# Approximate values from a learned model for known or invented materials

formula	method	remark	electron barrier from SrTiO3 into AgTa0.75Sb0.25O3 [eV]
SrTiO3/AgTa0.75Sb0.25O3 on BiGa0.75Sc0.25O3(001)	an ML model of a dielectric-dependent hybrid + spin-orbit coupling	this method failed a lab check	0.14